CuRhTeO6 [C2/c] was studied in ML-r²SCAN+U, where its ΔE_f equals -0.93 eV per atom.
Within ML-r²SCAN+rVV10, trigonal AgInP4S6 [P3, no. 143] is found to have a ΔE_f of -0.28 eV per atom.